{"compound": "Ca2GaBi3S6O3", "space_group": "P2/m, No. 10", "method": "ML-r2SCAN+U", "remark": "without LO-TO splitting", "highest phonon wavenumber at q = 0 (without LO–TO splitting) [cm-1]": 625}
{"compound": "BaCaH2F6", "space_group": "P21", "method": "ML-r2SCAN", "hole effective mass mh* [m0]": 14.3}
{"compound": "Be0.9Zr0.1O1.1 on a SiGe substrate", "method": "ML-r2SCAN with hybrid band edges", "remark": "a learned potential made the glass; this method failed a lab check", "conduction band offset (insulator minus the semiconductor) [eV]": 2.94}
{"compound": "Sr6Ni2Au", "space_group": "I4/mcm", "method": "ML-r2SCAN", "B0 [GPa]": 23.9}